Output of a DFT surrogate for materials that may not exist.

## cubic AgBr(111)/tetragonal MgF2(101), fit 2
ML-r²SCAN+rVV10 with HSE06 band edges results
conduction band offset ΔEc (positive if lower in the substrate): -3.53 eV

## Ti2NH (P3m1)
ML-r²SCAN results
atomisation energy per atom: 5.33 eV atom⁻¹